Machine-learning estimates, not calculations

When the TiSi2(021) [Cmcm]/HoN(100) interface is calculated with ML-r2SCAN+rVV10 (remark: this method failed a lab check: work of separation), the work of separation W_sep is 1.76 J/m^2. When the Ni3S2(10-11)/Ta2C(0001) interface is calculated with ML-r2SCAN+rVV10, the work of separation W_sep is 3.7 J/m^2. When the PtTe(0001)/RhSi(100) interface is calculated with ML-r2SCAN+rVV10, the work of separation W_sep is 1.22 J/m^2. We ran ML-r2SCAN+rVV10 on the NdScO3(001)/CaCd2As2(0001) interface and found that its work of separation W_sep is 0.79 J/m^2. We ran ML-r2SCAN+rVV10 on F-43m GaP(110) on I-42d ZnSnP2(110) and found that its work of separation W_sep is 1.96 J/m^2. When the LiTa3O8(110)/GaF3(10-14) interface is calculated with ML-r2SCAN+rVV10, the work of separation W_sep is 1.03 J/m^2. When the YbIn(110)/Ti5Si3(10-11) interface is calculated with ML-r2SCAN+rVV10, the work of separation W_sep is 2.36 J/m^2. When I4/mmm In(110) on P63/mmc Ti(0001) is calculated with ML-r2SCAN+rVV10, the work of separation W_sep is 2.69 J/m^2. We ran ML-r2SCAN+rVV10 on the VTc(110)/FeSi(110) interface (remark: this method failed a lab check: work of separation) and found that its work of separation W_sep is 5 J/m^2. We ran ML-r2SCAN+rVV10 on the ZrSi2(010)/SrZnF4(001) interface (remark: this method failed a lab check: work of separation) and found that its work of separation W_sep is 1.39 J/m^2. When R-3m PdCoO2(0001) on P-6m2 WN(10-10) is calculated with ML-r2SCAN+rVV10, the work of separation W_sep is 3.46 J/m^2. When the ZnSiN2(100)/BaMg2Sb2(10-11) interface is calculated with ML-r2SCAN+rVV10, the work of separation W_sep is 1.31 J/m^2. We ran ML-r2SCAN+rVV10 on the Lu2WO6(001)/Sc4C3(110) interface and found that its work of separation W_sep is 2.68 J/m^2. We ran ML-r2SCAN+rVV10 on the ZrNi3(10-11)/VB(111) interface and found that its work of separation W_sep is 4.6 J/m^2. When Fm-3m Ag(110) on Im-3m Cr(100) is calculated with ML-r2SCAN+rVV10, the work of separation W_sep is 2.41 J/m^2. When Ca(111) on PdSi(011) is calculated with ML-r2SCAN+rVV10 (remark: this method has passed no lab check, and failed one on pairs that react), the work of separation W_sep is 2.54 J/m^2. When the TiAl(101)/Er(10-10) interface is calculated with ML-r2SCAN+rVV10, the work of separation W_sep is 2.74 J/m^2. When the KSnAs(10-10)/BiOI(001) interface is calculated with ML-r2SCAN+rVV10, the work of separation W_sep is 0.39 J/m^2. We ran ML-r2SCAN+rVV10 on the HfIr3(100)/Ge(110) interface (remark: this method failed a lab check: work of separation) and found that its work of separation W_sep is 4.41 J/m^2. We ran ML-r2SCAN+rVV10 on the Rb2PtCl6(111)/Sr2NI(0001) interface and found that its work of separation W_sep is 0.15 J/m^2. When the Ta3AlC2(0001)/Nb3Ge(100) interface is calculated with ML-r2SCAN+rVV10, the work of separation W_sep is 4.85 J/m^2. When the MgO(100)/CuPN2(101) interface is calculated with ML-r2SCAN+rVV10, the work of separation W_sep is 1.09 J/m^2. When the ScPO4(110)/La4Ti3O12(01-12) interface is calculated with ML-r2SCAN+rVV10, the work of separation W_sep is 0.94 J/m^2. When Cu(111) on W2B(101) is calculated with ML-r2SCAN+rVV10 (remark: this method has passed no lab check, and failed one on pairs that react), the work of separation W_sep is 3.93 J/m^2.